Approximate values from a learned model for real and hypothetical materials (not calculations):

formula & space group & functional & B$_0$ [GPa] \\
\hline
cubic Ce$_3$As$_2$S & F$\bar{4}$3m & ML-DFT (r2SCAN) & 61 \\